Machine-learning estimates, not calculations

4H-SiC [No. 186], silver–nitrogen complex (AgSi–NSi) by estimated HSE => binding energy (positive if they attract) (Ag_Si(-2) + N_Si(0) → Ag_Si–N_Si(-2)) 1.74 eV
A-La2O3, copper–sodium complex (Cu(i)–Na(i)) by estimated HSE => binding energy (positive if they attract) (Cu_i(+1) + Na_i(+1) → Cu_i–Na_i(+2)) 0.07 eV
bixbyite Sc2O3, Hf(i) diffusion, charge state 0 by ML-predicted r²SCAN => migration barrier 1.98 eV
zinc-blende GaAs [F-43m], Mn on Ga's site next to Sr on Ga's site by surrogate HSE (remark: shallow levels aren't counted) => transition level above valence band (-1/-2) 0.75 eV